ML-r2SCAN predicts that monoclinic dirubidium molybdate (space group C2/m) has a mean energy of the longitudinal polar phonons of 27 meV. ML-r2SCAN predicts that orthorhombic osmium disilicide (space group Pnnm) has a mean energy of the longitudinal polar phonons of 42 meV. ML-r2SCAN predicts that SrHfGeO5 (space group C2/c) has a mean energy of the longitudinal polar phonons of 57 meV. ML-r2SCAN predicts that tetragonal Y2CrTiO8 (space group I-4) has a mean energy of the longitudinal polar phonons of 61 meV. ML-r2SCAN gives pyrochlore ytterbium stannate a mean energy of the longitudinal polar phonons of 58 meV. ML-r2SCAN gives rhombohedral Y4NbCu3O8 (space group R-3m) a mean energy of the longitudinal polar phonons of 53 meV. ML-r2SCAN predicts that NaSbO3 (space group R-3) has a mean energy of the longitudinal polar phonons of 65 meV. ML-r2SCAN gives trigonal barium nickel tantalate (space group P-3m1) a mean energy of the longitudinal polar phonons of 68 meV. ML-r²SCAN+rVV10 and r²SCAN predicts that orthorhombic NaSn2As3 (space group Cmc21) has a mean energy of the longitudinal polar phonons of 23 meV. ML-r²SCAN+rVV10 and r²SCAN gives Na4CdP2 (space group R-3m) a mean energy of the longitudinal polar phonons of 29 meV. ML-r2SCAN gives tetragonal neodymium(III) phosphate (space group I41/amd) a mean energy of the longitudinal polar phonons of 63 meV. ML-r2SCAN gives orthorhombic BaAu2SiS4 (space group I222) a mean energy of the longitudinal polar phonons of 20 meV. ML-r²SCAN+rVV10 and r²SCAN gives Hg3B2S6 (space group C2/c) a mean energy of the longitudinal polar phonons of 17 meV. ML-r2SCAN predicts that Ba5Na10Si5Te8S12 (space group R-3) has a mean energy of the longitudinal polar phonons of 22 meV. ML-r2SCAN gives tetragonal ErAsO4 (space group I41/amd) a mean energy of the longitudinal polar phonons of 62 meV. ML-r2SCAN gives trigonal CaHfTeO6 (space group P312) a mean energy of the longitudinal polar phonons of 64 meV. ML-r²SCAN+rVV10 and r²SCAN predicts that monoclinic ruthenium tribromide (space group C2/m) has a mean energy of the longitudinal polar phonons of 23 meV. ML-r²SCAN+rVV10 and r²SCAN gives tetragonal praseodymium oxide iodide (space group P4/nmm) a mean energy of the longitudinal polar phonons of 32 meV. ML-r2SCAN predicts that rhombohedral Ba7Pt(BO3)6 (space group R-3) has a mean energy of the longitudinal polar phonons of 43 meV. ML-r2SCAN predicts that triclinic PuUSn4Te2O16 (space group P-1) has a mean energy of the longitudinal polar phonons of 55 meV. ML-r2SCAN predicts that rhombohedral NaSmSe2 (space group R-3m) has a mean energy of the longitudinal polar phonons of 27 meV. ML-r2SCAN predicts that tetragonal Cu2InBTe4 (space group I-4) has a mean energy of the longitudinal polar phonons of 22 meV. ML-r2SCAN gives Ag2O (space group Fm-3m) a mean energy of the longitudinal polar phonons of 39 meV. ML-r2SCAN gives monoclinic CsErP4O12 (space group P21/c) a mean energy of the longitudinal polar phonons of 50 meV. ML-r²SCAN+rVV10 and r²SCAN predicts that orthorhombic ordered BaSe0.2S0.8 (space group Immm) has a mean energy of the longitudinal polar phonons of 29 meV. ML-r2SCAN predicts that monoclinic Cu2ZnCoSeS3 (space group Cm) has a mean energy of the longitudinal polar phonons of 34 meV. ML-r2SCAN predicts that rhombohedral GaSi3C3N (space group R3m) has a mean energy of the longitudinal polar phonons of 110 meV. ML-r2SCAN predicts that orthorhombic AgGaIS (space group I212121) has a mean energy of the longitudinal polar phonons of 21 meV. ML-r2SCAN predicts that BaLaBO4 (space group P-4) has a mean energy of the longitudinal polar phonons of 54 meV. ML-r2SCAN predicts that Nb2FeRuBi2 (space group I-42d) has a mean energy of the longitudinal polar phonons of 35 meV. ML-r2SCAN predicts that cubic CuY5S8 (space group F-43m) has a mean energy of the longitudinal polar phonons of 38 meV. ML-r2SCAN gives monoclinic dicesium carbonate (space group P21/c) a mean energy of the longitudinal polar phonons of 26 meV.